Estimates for ideal, clean interfaces

crystal & theory & remark & result \\
\hline
Tl(0001) on ZnO(10−10) (wurtzite structure) & ML-estimated r²SCAN+rVV10 & this method failed a lab check: a work of adhesion's change between two substrates & interface separation energy 0.77 J m-2 \\
Ba₂PbO₄(110) [I4/mmm]/GeO₂(10-10) [P3₁21] & ML-estimated r²SCAN+rVV10 & - & work of separation per unit area 2.2 J m-2 \\
NbTe₂(20-1) [C2/m]/In₂Se₃(10-10) [P6₁] & ML-estimated r²SCAN+rVV10 & this method failed a lab check: work of separation & work of separation per unit area 0.25 J m-2 \\
Pm-3m LaPb3(110) on P4/nmm SrHCl(001) & ML-estimated r²SCAN+rVV10 & this method failed a lab check: work of separation & work of separation per unit area 0.38 J m-2 \\
P63/mmc Hf(10-11) on I4/mmm Ba4Sb2O(101) & ML-estimated r²SCAN+rVV10 & this method failed a lab check: work of separation & work of separation per unit area 1.32 J m-2 \\
Fm-3m YB12(111) on Pm-3m TiIr3(111) & ML-estimated r²SCAN+rVV10 & - & work of separation per unit area 5.98 J m-2 \\
Fm-3m Th(100) on I4/mmm Pa(110) & ML-estimated r²SCAN+rVV10 & - & work of separation per unit area 2.46 J m-2 \\
Pd(100) [Fm-3m]/KLaS₂(10-14) [R-3m] & ML-estimated r²SCAN+rVV10 & this method failed a lab check: work of separation & work of separation per unit area 1.51 J m-2 \\
MnAs(10-10) [P6₃/mmc]/SrO(100) [Fm-3m] & ML-estimated r²SCAN+rVV10 & this method failed a lab check: work of separation & work of separation per unit area 0.63 J m-2 \\
Im-3m Ta(110) on P63/mcm Sc5Ge3(10-10) & ML-estimated r²SCAN+rVV10 & - & work of separation per unit area 3.86 J m-2 \\
Pm-3m ZrRh3(100) on Cmc21 K2Se3(110) & ML-estimated r²SCAN+rVV10 & this method failed a lab check: work of separation & work of separation per unit area 2.23 J m-2 \\
P6/mmm TaB2(10-11) on R3m GeTe(11-20) & ML-estimated r²SCAN+rVV10 & this method failed a lab check: work of separation & work of separation per unit area 1.41 J m-2 \\